Calculated results with some random noise added

Compound, Space group, System, Theory, Binding energy (positive if they attract) (H_i(+1) + O_i(0) → H_i–O_i(+1)) [eV]
diamond-cubic Ge, Fd-3m, interstitial H next to interstitial O, approximate HSE06, 0.6